Estimates for ideal, clean interfaces

Q: What does ML-predicted r2SCAN+rVV10 give for cubic CsCl(110) covered by hexagonal NiSb(10-11) (remark: this method failed a lab check: work of separation)?
A: The ideal work of separation is 0.6 J m-2.

Task: estimate the ML-predicted r2SCAN+rVV10 result for Cmcm Zr3AlN(001) on Pm-3m YZn(111).
Answer: ideal work of separation 2.7 J m-2

Q: What does ML-predicted r2SCAN+rVV10 give for orthorhombic YAlO3(100) covered by bcc W(110) (remark: this method failed a lab check: work of separation)?
A: The ideal work of separation is 2 J m-2.

Q: What does ML-predicted r2SCAN+rVV10 give for Pm-3m TbHg(100) on P63/mcm Hf5Ge3(10-10)?
A: The ideal work of separation is 3.1 J m-2.

Task: estimate the ML-predicted r2SCAN+rVV10 result for cubic Cs2TeBr6(100) covered by cubic CsPbF3(100).
Answer: ideal work of separation 0.2 J m-2

Task: estimate the ML-predicted r2SCAN+rVV10 result for TiO2(110) (P42/mnm) covered by cubic PbSe(110).
Answer: ideal work of separation 0.4 J m-2

Task: estimate the ML-predicted r2SCAN+rVV10 result for Fm-3m Pd(110) on P-3m1 BaMg2As2(0001) (remark: this method failed a lab check: work of separation).
Answer: ideal work of separation 2.8 J m-2

Task: estimate the ML-predicted r2SCAN+rVV10 result for Pm-3m HoTl(110) on Fm-3m CdF2(110) (remark: this method failed a lab check: work of separation).
Answer: ideal work of separation 2.6 J m-2

Task: estimate the ML-predicted r2SCAN+rVV10 result for R-3 BaSnF6(11-20) on R-3c Fe2O3(0001).
Answer: ideal work of separation 0.5 J m-2

Q: What does ML-predicted r2SCAN+rVV10 give for tetragonal TiH2(101) covered by fcc Al(111)?
A: The ideal work of separation is 1.7 J m-2.

Task: estimate the ML-predicted r2SCAN+rVV10 result for Pmmn TaNi3(001) on P-1 Mg2V2O7(010) (remark: this method failed a lab check: work of separation).
Answer: ideal work of separation 1.4 J m-2

Task: estimate the ML-predicted r2SCAN+rVV10 result for cubic CuBr(110) covered by orthorhombic IrGe(001) (remark: this method failed a lab check: work of separation).
Answer: ideal work of separation 1 J m-2

Task: estimate the ML-predicted r2SCAN+rVV10 result for cubic YPt3(100) covered by B2 TbMg(110).
Answer: ideal work of separation 4.1 J m-2

Task: estimate the ML-predicted r2SCAN+rVV10 result for tetragonal Co2B(211) covered by antiperovskite Ti3AlN(100).
Answer: ideal work of separation 4.2 J m-2

Task: estimate the ML-predicted r2SCAN+rVV10 result for cubic ScPd3(100) covered by tetragonal YSi2(001).
Answer: ideal work of separation 4.5 J m-2

Q: What does ML-predicted r2SCAN+rVV10 give for triclinic Te3SeO8(001) covered by hexagonal Ru7B3(11-20) (remark: this method failed a lab check: work of separation)?
A: The ideal work of separation is 1.6 J m-2.